{"compound": "hexagonal Sc3RuGa3Ge2", "space_group": "P-62m", "method": "ML-DFT (r2SCAN)", "cohesive energy [eV/atom]": 4.61}
{"compound": "triclinic MnSn7Pd8Cl6F42", "space_group": "P1", "method": "ML-DFT (r2SCAN)", "cohesive energy [eV/atom]": 3.70}